Estimated by a model fitted to DFT

{"compound": "Tc(10-10)/ZrH2(101)", "method": "estimated r²SCAN+rVV10", "work of interfacial separation [J/m2]": 3.39}
{"compound": "Ti2InN(0001)/hexagonal GaN(0001)A", "method": "estimated r²SCAN+rVV10", "remark": "this method failed a lab check: work of separation", "work of interfacial separation [J/m2]": 4.87}
{"compound": "Pm-3m YPt3(111) on Pmmn Ag3Sn(001)", "method": "estimated r²SCAN+rVV10", "work of interfacial separation [J/m2]": 2.62}
{"compound": "Cmcm ZrGe2(010) on P-3m1 Ni2In3(0001)", "method": "estimated r²SCAN+rVV10", "work of interfacial separation [J/m2]": 2.21}